# Output of a DFT surrogate for real and hypothetical materials (not calculations)

crystal  space group  case  method  remark  result
LaPdLi2  Cmcm  (001) surface plane  ML-r2SCAN meta-GGA  -  work function 3.02 eV
Hf4IrCu  P4/mmm  -  ML-r2SCAN meta-GGA  -  plasma frequency 3.62 eV
P4/mmm TiAl(101)/I41/a NbO2(100) Schottky contact  -  -  ML-r2SCAN+rVV10 with HSE06 band edges  this method failed a lab check  electron barrier 0.42 eV
CdS/InP0.4375As0.5625 heterojunction, (001) orientation, at the in-plane lattice constant of InP  -  -  ML-HSE06+SOC  this method failed a lab check  electron barrier from the first layer into the second -0.06 eV
ScZnAlGe2  Pnma  -  ML-r2SCAN meta-GGA  -  plasma frequency 2.63 eV
NiAl(110)/Al-terminated LiAlO2(101) (γ-LiAlO2 type) interface  -  -  ML-r2SCAN+rVV10 with HSE06 band edges  -  electron barrier 2.90 eV
SrIr2Ge2  I4/mmm  -  ML-DFT-LDA  -  shear modulus 77 GPa
a-S31Sb58Sr11  -  -  ML-r2SCAN+rVV10  a learned potential made the glass  density 5.12 g/cm³
Tm4Mn9Se3S21  P21  -  ML-r2SCAN meta-GGA  -  energy of formation -1.19 eV per atom
P4/mbm Ta3B2(100)/Pca21 Bi2MoO6(110) Schottky contact  -  -  ML-r2SCAN+rVV10 with HSE06 band edges  this method failed a lab check  electron barrier 0.19 eV
K3Zr5Ag2F25  Pc  -  ML-r2SCAN meta-GGA  -  electronic permittivity 2.40
SO3  Pnma  O vacancy  ML-HSE06 hybrid DFT  further charges may be stable  transition level above valence band (+1/0) 1.40 eV
La2MnSi2  C2/m  -  ML-r2SCAN meta-GGA  -  energy of formation -0.68 eV per atom
HfTi4O10  P42/mnm  at 300 K  ML-r2SCAN meta-GGA  -  isotopically pure lattice thermal conductivity 3.4 W/(m K)
Y2W3Si4  P21/c  V_Si migration, path: the easiest  ML-r2SCAN on a learned potential's paths  -  migration barrier 1.68 eV
I4/m Nb5Se4(100)/F-43m BeS(110) Schottky contact  -  -  ML-r2SCAN+rVV10 with HSE06 band edges  this method failed a lab check  electron barrier 1.13 eV